# Output of a DFT surrogate for known or invented materials (not simulated directly)

Formula; Symmetry; Functional; Double refraction at long wavelengths
In2F3; C2/m; ML-r2SCAN shifted to the HSE06 gap; 0.20